| Compound | Symmetry | Theory | Remark | Result |
|---|---|---|---|---|
| MgSb (magnesium antimonide) | Cmcm, orthorhombic | ML-r²SCAN | - | phonon free energy at 600 K -189 meV per atom |
| CaRuVO6 | P3 | ML-r²SCAN shifted to the HSE06 gap | - | real part of the refractive index for E ∥ c at 589 nm 2.31 |
| mückeite (BiCuNiS$_3$) | - | ML-r²SCAN | - | m$_e$* along c 0.81 m_e |
| intermetallic Ba$_4$PdAu$_2$ | C2/m, monoclinic | ML-r²SCAN | - | ε$_2$ at 0.5 eV excluding the intraband (Drude) term 38.9 |
| BO$_3$RbSr | P2$_1$3, cubic | ML-r²SCAN | - | pressure coefficient of the band gap dE_g/dP 101 meV/GPa |
| Rb2TlScH6 | R-3 | ML-r²SCAN | - | hole effective mass along the c axis 0.92 m_e |
| intermetallic YPd$_4$Al$_6$ | P$\bar{6}$m2, hexagonal | ML-r²SCAN | - | ε$_2$ at 1.25 eV excluding the intraband (Drude) term 29.5 |
| Cu$_7$K$_2$O$_{14}$PdYb$_2$ | C2/m, monoclinic | ML-HSE06 | - | predicted minimum direct band gap 1.61 eV |
| Cs$_2$SrCdCl$_6$ (cesium strontium cadmium chloride) | Fm$\bar{3}$m, cubic | ML-r²SCAN | - | electronic band gap at the r2SCAN level without SOC 4.88 eV |
| intermetallic Y$_4$FeCoPd$_4$ | C2/m, monoclinic | ML-r²SCAN | - | C$_{11}$ 135 GPa |
| La2GeAs4 | P-4m2 | ML-r²SCAN+rVV10 | - | optical absorption per unit volume of a small spherical particle in water between 400 and 700 nm 14.5 μm²/μm³ |
| Zr$_5$Te$_6$ (zirconium telluride) | C2/m, monoclinic | ML-r²SCAN+rVV10 | - | C$_{33}$ 114 GPa |
| Ba3NiAs | P21/c | ML-r²SCAN+rVV10 | - | net magnetization 0.027 T |
| SrBe$_2$P$_2$ (strontium beryllium phosphide) | P$\bar{3}$m1, trigonal | ML-r²SCAN | - | optical refractive index 2.92 |
| RhSe3SO6 | P-6m2 | ML-r²SCAN | - | maximum phonon gap 128 1/cm |
| amorphous Si$_{0.63}$La$_{0.29}$B$_{0.08}$O$_{0.316}$N | - | ML-r²SCAN+rVV10 | a learned potential made the glass | cation coordination number (mean) 4.71 |